Read every value below as a machine-learned estimate of what the stated method would give, not as a calculation or measurement. Some random noise has been added.

Estimated sequential binding energy (energy with which the preformed neutral cluster holds one further neutral interstitial) for the vacancy-dopant cluster Bi4V in silicon after capturing a single Li interstitial (ML-HSE06): 0.5 eV.
Question: For one H atom in an interstitial position and N at a site normally held by Te in adjacent positions in the ZnTe (F-43m) lattice, what is the neutral complex binding energy in ML-HSE06? Answer: 3.33 eV.
In the ML-r2SCAN+rVV10 description of the Au(111)/zinc blende-type SiC(110) interface after the addition of 6.4 atoms/nm² of S (remark: this method failed its lab check), the relaxed film-substrate work of separation is 0.5 J/m².
Our ML-HSE06 estimate of the interstitial-to-cluster binding energy for the complex formed when Ru at an interstitial site joins a single AsV defect in Ge (Fd-3m) (remark: all defects neutral) is 3.8 eV.
What does ML-HSE06 give for the binding energy (separated minus paired, all defects neutral) of the first-neighbour pair formed by a single F atom replacing O and substitutional W on the Sn site in SnO2? 1.5 eV.
ML-HSE06 puts the neutral-pair binding energy (positive when the pair is more stable than its separate neutral parts) for the nearest-neighbour configuration of substitutional Be and one Mg atom in place of a host Si atom in Si (Fd-3m) at 1.4 eV.
The ML-r2SCAN data give the relaxed work of separation (impurity left on the energetically preferred surface) for ilmenite-type MgTiO3(10-14) covered first with C at 2.7 atoms per nm² and then with TiN(001) (remark: not checked against measurements) as 0.6 J/m2.
For the 1NN complex of Sn at a site normally held by Al with Sb substituting for Al in AlN (P63mc), the defect-pair binding energy (all species neutral, positive for attraction) at the ML-HSE06 level of theory is 0.54 eV.
The table lists the ML-HSE06 neutral-pair binding energy for a complex of an extra C atom between lattice sites and a single S interstitial at nearest-neighbour separation in α-Al2O3 as 3.2 eV.
If ML-r2SCAN is used for the Au(001)/delafossite-type PtCoO2(01-12) junction incorporating 9.3 Mn atoms per square nanometre (remark: not checked against measurements), the resulting relaxed work of separation (cost per unit area of detaching the film, with the impurity on the more favourable face) is 1.9 J/m².
Question: For the TiSi/SiGe(001) interface with an extra S atom between lattice sites (remark: an idealized interface), what is the dopant segregation energy (best interface site relative to the semiconductor interior, negative if the interface is preferred) in ML-r2SCAN? Answer: -2.2 eV.
For S occupying one Sb site directly beside a single Ga vacancy in zinc-blende GaSb, the neutral complex binding energy expected from ML-HSE06 is 1.34 eV.
Entry for the nearest-neighbour pair of Ga at a site normally held by Ti and an extra Fe atom between lattice sites in anatase TiO2: ML-HSE06 neutral-state binding energy = 3.2 eV.
In ML-r2SCAN, the work of separation (relaxed, with the impurity staying on whichever surface gives the lower energy) associated with the Au(111)/Co2Si-type Ni2Si(210) interface with Cl at 3.2 atoms per nm² (remark: not checked against measurements) is about 1.14 J/m².
